# Values estimated by a neural network for materials that may not exist

Within ML-r2SCAN+rVV10, amorphous La62Ta22Ti16 oxide (remark: a learned potential made the glass) is found to have a mean coordination of the cations of 6.6.

amorphous Al0.72Ti0.28O1.64 was studied in ML-r2SCAN+rVV10 (remark: a learned potential made the glass), where its mean coordination of the cations equals 4.9.

amorphous Ta57Ti20Zr12P11 oxide was studied in ML-r2SCAN+rVV10 (remark: a learned potential made the glass), where its mean coordination of the cations equals 5.5.

amorphous Si70H30 oxynitride with 11% N was studied in ML-r2SCAN+rVV10 (remark: a learned potential made the glass), where its mean coordination of the cations equals 3.8.

amorphous Si0.62Nb0.16Bi0.13Ge0.09O2.02 was studied in ML-r2SCAN+rVV10 (remark: a learned potential made the glass), where its mean coordination of the cations equals 4.3.

amorphous Si0.6Al0.17Na0.15Ti0.08O1.69 was studied in ML-r2SCAN+rVV10 (remark: a learned potential made the glass), where its mean coordination of the cations equals 4.3.

amorphous Hf0.54Zr0.32Sc0.14O1.93 was studied in ML-r2SCAN+rVV10 (remark: a learned potential made the glass), where its mean coordination of the cations equals 6.4.

amorphous Sn59Ge41 oxide was studied in ML-r2SCAN+rVV10 (remark: a learned potential made the glass), where its mean coordination of the cations equals 5.3.

a-Si0.72Mg0.15Y0.13O1.785 was studied in ML-r2SCAN+rVV10 (remark: a learned potential made the glass), where its mean coordination of the cations equals 4.4.

amorphous titanium oxynitride (TiO1.021N0.653) was studied in ML-r2SCAN+rVV10 (remark: a learned potential made the glass), where its mean coordination of the cations equals 5.3.

amorphous Zr0.44Hf0.27Si0.23La0.06O1.97 was studied in ML-r2SCAN+rVV10 (remark: a learned potential made the glass), where its mean coordination of the cations equals 5.9.

amorphous SiTiOx (Si:Ti = 87:13) was studied in ML-r2SCAN+rVV10 (remark: a learned potential made the glass), where its mean coordination of the cations equals 4.0.

Within ML-r2SCAN+rVV10, amorphous K0.53Si0.41Sn0.06O1.21 (remark: a learned potential made the glass) is found to have a mean coordination of the cations of 5.3.

amorphous Sn0.6In0.19Ti0.14Zr0.07O1.9 was studied in ML-r2SCAN+rVV10 (remark: a learned potential made the glass), where its mean coordination of the cations equals 5.9.

Within ML-r2SCAN+rVV10, amorphous Ta0.66Mg0.27Hf0.07O2.06 (remark: a learned potential made the glass) is found to have a mean coordination of the cations of 5.6.

Within ML-r2SCAN+rVV10, amorphous Hf0.45Sn0.36Al0.13Zn0.06O1.88 (remark: a learned potential made the glass) is found to have a mean coordination of the cations of 5.9.